Machine-learning estimates, not calculations

{"compound": "tungsten diboride (0001) (P63/mmc)/ZrNi3(10-11) (P63/mmc)", "method": "ML-predicted r²SCAN+rVV10", "work of interfacial separation [J/m^2]": 5.46}
{"compound": "P4/nmm ZrSiS(001) on Fm-3m VN(100)", "method": "ML-predicted r²SCAN+rVV10", "work of interfacial separation [J/m^2]": 0.87}
{"compound": "I-4 Ni3P(101) on Pnma SrCaSi(100)", "method": "ML-predicted r²SCAN+rVV10", "remark": "this method failed a lab check: work of separation", "work of interfacial separation [J/m^2]": 2.02}
{"compound": "Cu3Au(100) (Pm-3m)/nickel antimonide (10-11) (P63/mmc)", "method": "ML-predicted r²SCAN+rVV10", "work of interfacial separation [J/m^2]": 2.83}
{"compound": "Ia-3 Gd2O3(110) on Fm-3m CeO2(110)", "method": "ML-predicted r²SCAN+rVV10", "work of interfacial separation [J/m^2]": 2.43}
{"compound": "P21/c PrCuS2(001) on C2/c SrGeO3(10-1)", "method": "ML-predicted r²SCAN+rVV10", "work of interfacial separation [J/m^2]": 0.69}
{"compound": "iridium(100) (Fm-3m)/YGe(001) (Cmcm)", "method": "ML-predicted r²SCAN+rVV10", "work of interfacial separation [J/m^2]": 4.05}
{"compound": "alumina(100) (C2/m)/barium orthostannate (001) (I4/mmm)", "method": "ML-predicted r²SCAN+rVV10", "work of interfacial separation [J/m^2]": 0.68}
{"compound": "Pm-3n Mo3Ge(111) on P42/nmc Nb4O5(201)", "method": "ML-predicted r²SCAN+rVV10", "work of interfacial separation [J/m^2]": 2.96}
{"compound": "tantalum arsenide (103) (I41md)/pentamolybdenum trisilicide (100) (I4/mcm)", "method": "ML-predicted r²SCAN+rVV10", "work of interfacial separation [J/m^2]": 3.17}
{"compound": "chromium(100) (Im-3m)/ruthenium(10-10) (P63/mmc)", "method": "ML-predicted r²SCAN+rVV10", "work of interfacial separation [J/m^2]": 4.41}
{"compound": "bismuth(0001)/C54-structured titanium disilicide (010)", "method": "ML-predicted r²SCAN+rVV10", "remark": "this method has passed no lab check, and failed one on pairs that react", "work of separation (WoS) [J/m^2]": 0.93}
{"compound": "CaPtO3(010) (Cmcm)/barium orthotitanate (001) (P21/c)", "method": "ML-predicted r²SCAN+rVV10", "work of interfacial separation [J/m^2]": 2.44}
{"compound": "YNi2(111) (Fd-3m)/thorium monophosphide (100) (Fm-3m)", "method": "ML-predicted r²SCAN+rVV10", "work of interfacial separation [J/m^2]": 2.27}
{"compound": "indium bismuthide (001) (P4/nmm)/pentatantalum trisilicide (211) (I4/mcm)", "method": "ML-predicted r²SCAN+rVV10", "work of interfacial separation [J/m^2]": 2}
{"compound": "ruthenium(10-10) (P63/mmc)/V3B4(110) (Immm)", "method": "ML-predicted r²SCAN+rVV10", "work of interfacial separation [J/m^2]": 5.29}
{"compound": "SrPd2(100) (Fd-3m)/titanium carbide (100) (Fm-3m)", "method": "ML-predicted r²SCAN+rVV10", "work of interfacial separation [J/m^2]": 2}
{"compound": "magnesium(0001) (P63/mmc)/lanthanum oxysulfide (0001) (P-3m1)", "method": "ML-predicted r²SCAN+rVV10", "remark": "this method failed a lab check: work of separation", "work of interfacial separation [J/m^2]": 0.69}
{"compound": "Im-3m Mo(110) on Pm-3n Mo3Ge(110)", "method": "ML-predicted r²SCAN+rVV10", "work of interfacial separation [J/m^2]": 4.95}
{"compound": "yttrium phosphide (100) (Fm-3m)/calcium fluoride (111) (Fm-3m)", "method": "ML-predicted r²SCAN+rVV10", "remark": "this method failed a lab check: work of separation", "work of interfacial separation [J/m^2]": 0.52}
{"compound": "platinum monogermanide (101) (Pnma)/yttrium diboride (10-11) (P6/mmm)", "method": "ML-predicted r²SCAN+rVV10", "work of interfacial separation [J/m^2]": 2.63}
{"compound": "titanium disilicide (111) (Fddd)/PtAl(100) (P213)", "method": "ML-predicted r²SCAN+rVV10", "work of interfacial separation [J/m^2]": 2.61}
{"compound": "Gd2BiO2(001) (I4/mmm)/calcium orthogermanate (010) (Pnma)", "method": "ML-predicted r²SCAN+rVV10", "remark": "this method failed a lab check: work of separation", "work of interfacial separation [J/m^2]": 1.91}
{"compound": "ZrRu(100) (Pm-3m)/tin telluride (100) (Fm-3m)", "method": "ML-predicted r²SCAN+rVV10", "remark": "this method failed a lab check: work of separation", "work of interfacial separation [J/m^2]": 3.24}